Surrogate-model predictions

| formula | case | theory | remark | result |
|---|---|---|---|---|
| zinc-blende GaAs | Sn on Ga's site next to interstitial Cu | ML-estimated HSE06 | shallow levels aren't counted | transition level for +2/0 relative to the VBM 0.96 eV |
| β-Si3N4 | one La atom in place of a host Si atom and B occupying one Si site side by side | ML-estimated HSE06 | shallow levels aren't counted | transition level above valence band (+1/0) 0.41 eV |